I41/amd BaCu2O2(001) on F-43m BN(110) by ML-r²SCAN+rVV10 with HSE06 band edges => CBM of the film relative to the substrate -0.73 eV
cubic MnSe (100) covered by orthorhombic GeS (001) by ML-r²SCAN+rVV10 with HSE06 band edges => CBM of the film relative to the substrate -0.84 eV